Estimated by a model fitted to DFT

We ran ML-estimated HSE06 on C in place of one B atom next to a Ta_B substitution in c-BN and found that its complex binding energy with E_F at mid-gap is -0.72 eV. We ran estimated HSE06 on a nearest-neighbor pair of an extra, interstitial Cl atom and a Se atom occupying an O site in θ-Al2O3 and found that its Fermi-level-dependent binding energy at mid-gap is 0.39 eV. When migration of interstitial Sn in Si2N2O [Cmc21] (orthorhombic, charge 0) is calculated with estimated r2SCAN, the diffusion barrier is 0.93 eV. We ran ML-predicted HSE06 on Mo_i in charge state +3 in GaSb [F-43m] (zinc-blende) and found that its energy barrier for diffusion (excluding formation) is 1.57 eV. When Y in place of one Si atom beside a S_O substitution in alpha-quartz SiO2 is calculated with surrogate HSE06, the binding energy (positive if they attract) (Fermi level at mid-gap) is 0.52 eV. When Mg on Al's site next to interstitial Cr in w-AlN is calculated with estimated HSE06, the pair binding energy (Mg_Al(-1) + Cr_i(+1) → Mg_Al–Cr_i(0)) is 0.92 eV. We ran ML-predicted HSE06 on the S_O substitutional defect next to a single C interstitial in monoclinic HfO2 and found that its defect-pair binding energy for S_O(0) + C_i(-2) → S_O–C_i(-2) is 0.68 eV. We ran estimated HSE06 on the nearest-neighbour pair of the Si_Be substitutional defect and the V_O defect in wurtzite BeO (remark: shallow levels aren't counted) and found that its -1/-2 thermodynamic level (from VBM) is 7.34 eV. When the interstitial Ca atom in charge state +2 in 4H-SiC is calculated with ML-r2SCAN, the activation energy for migration is 2.39 eV. We ran ML-predicted HSE06 on Ta at a site normally held by Hf paired with one Ga atom in place of a host Si atom at nearest-neighbour distance in hafnon (HfSiO4) (remark: shallow levels aren't counted) and found that its transition level above valence band (0/-1) is 5.28 eV. We ran surrogate HSE06 on Ca on La's site next to Sr on La's site in hexagonal La2O3 [P-3m1] (remark: shallow levels aren't counted) and found that its CBM-referenced depth of ε(0/-2) is 4.39 eV. We ran ML-estimated r2SCAN on As migration by the interstitial mechanism in ZnSe [F-43m] (zinc-blende, charge +2) and found that its migration barrier is 0.65 eV. We ran ML-predicted r2SCAN on interstitial arsenic diffusion in LiTaO3 [R3c] (rhombohedral, charge +5) and found that its energy barrier for diffusion (excluding formation) is 3.1 eV. When a complex of Na on the Ga site and Zn on the Ga site in wurtzite GaN is calculated with estimated HSE06, the charge-conserving binding energy for Na_Ga(0) + Zn_Ga(-1) → Na_Ga–Zn_Ga(-1) is 0.36 eV. When Mn on Zn's site next to Sn on Zn's site in wurtzite ZnO is calculated with ML-predicted HSE06 (remark: shallow levels aren't counted), the ε(+3/+2) above the valence band maximum is 0.06 eV. We ran estimated HSE06 on the V_Ca-Mn_i pair in CaF2 [Fm-3m] and found that its complex binding energy, v_Ca(-1) + Mn_i(+3) → v_Ca–Mn_i(+2) is 3.82 eV. We ran ML-r2SCAN on Fe(i) in charge state +2 in TiO2 [P42/mnm] (rutile) and found that its diffusion barrier is 0.95 eV. We ran surrogate HSE06 on tantalum in place of one zirconium atom beside aluminum in place of one hafnium atom in HfZrO4 [Pc] (an ordered alloy) and found that its reaction energy gain for Al_Hf(-1) + Ta_Zr(-3) → Al_Hf–Ta_Zr(-4) is -0.16 eV. When fluorine at a germanium site next to phosphorus substituting for germanium in germanium is calculated with ML-predicted HSE06, the binding energy for F_Ge(0) + P_Ge(+1) → F_Ge–P_Ge(+1) is 1.03 eV. When Au_int^+1 in zinc-blende CdTe is calculated with surrogate r2SCAN, the migration barrier is 0.49 eV. When Sb on La's site next to interstitial Cu in rhombohedral perovskite LaAlO3 is calculated with estimated HSE06 (remark: shallow levels aren't counted), the E_C − ε(+4/+3) is 3.54 eV. When the nearest-neighbour pair of the Al-on-In substitution and Cl at an interstitial site in bixbyite In2O3 [Ia-3] is calculated with ML-predicted HSE06, the binding energy (positive if they attract) (Al_In(0) + Cl_i(+1) → Al_In–Cl_i(+1)) is 0.48 eV. We ran estimated HSE06 on the complex formed by a substitutional S impurity and the vanadium interstitial in Si (silicon) and found that its binding energy of the complex for S_Si[0] + vanadium_i[+] ⇌ (S_Si-vanadium_i)[+] (energy cost of separating the pair) is 1.6 eV. We ran ML-estimated HSE06 on a complex of Sr replacing a Sn atom and Ta replacing a Sn atom in rutile SnO2 and found that its binding energy (positive if they attract) (between neutral defects) is 2.91 eV. We ran ML-predicted r2SCAN on Al migration by the interstitial mechanism in SrTiO3 [I4/mcm] (tetragonal, charge +1) and found that its kinetic barrier to long-range diffusion is 1 eV. When lithium on the tungsten site beside fluorine in place of one selenium atom in 2H-WSe2 is calculated with estimated HSE06, the binding energy for F_Se(+1) + Li_W(-2) → F_Se–Li_W(-1) is 2.41 eV. When Cr on interstitial sites carrying total charge +2 in SnO [P4/nmm] (tetragonal) is calculated with surrogate r2SCAN, the long-range migration barrier is 0.82 eV. We ran estimated HSE06 on C at a site normally held by O in the first coordination shell of the P-on-Si substitution in zircon, ZrSiO4 and found that its binding energy (positive if they attract) (C_O(+6) + P_Si(+1) → C_O–P_Si(+7)) is -1.85 eV. We ran surrogate HSE06 on Fe on Y's site next to Ge on Y's site in C-type Y2O3 (remark: shallow levels aren't counted) and found that its transition level above valence band (-2/-3) is 5.33 eV. When the Ca_Ti–V_Ti complex in TiC [Fm-3m] (rock-salt) is calculated with ML-r2SCAN, the long-range migration barrier is 4.75 eV. We ran estimated HSE06 on the W_Zr-Ni_i pair in monoclinic ZrO2 [P21/c] and found that its pair binding energy at total charge +4 is -0.53 eV. We ran surrogate r2SCAN on Rh-site S with an adjacent Rh vacancy in Rh (fcc) and found that its migration barrier is 1.19 eV.